{"compound": "CuS2 on ZnO(10-10)", "method": "ML-r²SCAN with HSE06 band edges", "remark": "this method failed a lab check", "electron barrier [eV]": 0.57}
{"compound": "Hf₅Ga₃/InGaAs₂(110)", "method": "ML-r²SCAN with HSE06 band edges", "remark": "this method failed a lab check", "electron barrier [eV]": -0.18}
{"compound": "ZrNi2Si2 on O-terminated diamond(001)", "method": "ML-r²SCAN with HSE06 band edges", "remark": "this method failed a lab check", "electron barrier [eV]": 3.11}
{"compound": "VPt₂/c-BN(001)", "method": "ML-r²SCAN with HSE06 band edges", "remark": "this method failed a lab check", "electron barrier [eV]": 3.40}
{"compound": "TaRu/diamond(110)", "method": "ML-r²SCAN with HSE06 band edges", "remark": "this method failed a lab check", "electron barrier [eV]": 4.39}
{"compound": "Sc₃RuC₄/β-Ga₂O₃(100)", "method": "ML-r²SCAN with HSE06 band edges", "remark": "this method failed a lab check", "electron barrier [eV]": 0.00}
{"compound": "V₃Pd/3C-SiC(110)", "method": "ML-r²SCAN with HSE06 band edges", "remark": "this method failed a lab check", "electron barrier [eV]": 0.34}
{"compound": "FeZn₁₃/Si(110)", "method": "ML-r²SCAN with HSE06 band edges", "remark": "this method failed a lab check", "electron barrier [eV]": 0.57}